| Crystal | Space group | Method | Remark | Result |
|---|---|---|---|---|
| AgIn2TaTe2S2 | P2 | ML-DFT-r2SCAN | - | modulus of rigidity 7.3 GPa |
| GaAs0.625P0.375/In0.25Al0.75P on InP(001) | - | ML-HSE06+SOC | this method failed a lab check | valence band lineup (GaAs₀.₆₂₅P₀.₃₇₅ measured from In₀.₂₅Al₀.₇₅P) 0.66 eV |
| Ir(001)–WSi₂(001) interface | - | ML-r²SCAN+rVV10 | this method failed a lab check | reversible work per unit area to separate the interface into two free surfaces 5.55 J m⁻² |
| GaPd₆Sn | P4/mmm | ML-DFT-r2SCAN | - | unscreened plasma frequency 4.04 eV |
| AlCdCuTe₃ | Cm | ML-r²SCAN+rVV10 | - | conduction-band effective mass 0.141 m0 |
| a-Ge–Sb–Se–S (24 at.% Ge, 10 at.% Sb, 38 at.% Se and 28 at.% S) | - | ML-r²SCAN with HSE06's shift | a learned potential made the glass; this method failed a lab check | predicted Tauc gap 1.89 eV |
| MnFe2Sb2(VO4)6 | R-3 | ML-r²SCAN+U | - | mh 14.7 m0 |
| AlAs₀.₈₁₂₅P₀.₁₈₇₅/In₀.₄₃₇₅Al₀.₃₁₂₅Ga₀.₂₅P interface grown on GaAs(110) | - | ML-HSE06+SOC | this method failed a lab check | valence band lineup (AlAs₀.₈₁₂₅P₀.₁₈₇₅ measured from In₀.₄₃₇₅Al₀.₃₁₂₅Ga₀.₂₅P) 0.03 eV |